Estimates, from a fitted model

For each compound: ML-estimated direct bandgap [eV]; ML-estimated static dielectric constant; ML-estimated Debye temperature [kelvin]; ML-estimated band-gap energy [eV]
AsGeNa: 1.1, 14.5, 282, 0.89
Hf₀.₅Ta₀.₅₄N₀.₄₆O₁.₅: 2.7, 24.9, 430, 2.07
CaH₆O₆Si [No. 86]: 7.1, 7.1, 516, 6.95
BaN₂Ti: 1.8, 25.4, 381, 1.64
AgBaDySe₆Te: 1.6, 18.0, 191, 1.29
NbP₄Si₄: 1.0, 17.3, 538, 0.94
AsInSSn: 1.1, 21.0, 201, 0.60
CuNdSe₃Sr: 2.2, 14.0, 228, 1.99
Sr₀.₉₆Mg₀.₀₄DyCuSe₃: 2.2, 13.7, 228, 2.02
HfO0.4Se1.6: 1.7, 27.0, 209, 1.37
Rb₂Sb₂Se₆Si: 1.9, 17.2, 151, 1.66
Sn0.9In0.1S: 1.3, 42.3, 217, 1.10
Cd₃Cl₂Te₂: 3.0, 12.3, 150, 2.57
PrS₄Ta: 1.4, 23.1, 267, 1.37
Cs2AgBiBr5.73I0.27: 2.5, 13.0, 135, 2.18
RhSbTi: 2.3, 25.1, 332, 1.44
FeO₂Si: 2.6, 8.8, 531, 2.60
SnS₀.₉₉Br₀.₀₁: 1.3, 30.1, 220, 1.14
BaCuErTe₃: 1.4, 14.7, 181, 1.34
Mo₃O₉Sr₂: 1.7, 14.0, 420, 1.00
Ge0.98Al0.02: 0.8, 17.0, 344, 0.73
TbPO: 1.2, 18.9, 373, 0.96
Br₂Cu₃Te₂: 1.1, 11.3, 162, 1.06
GeSe₀.₇S₀.₃: 1.3, 21.4, 231, 1.30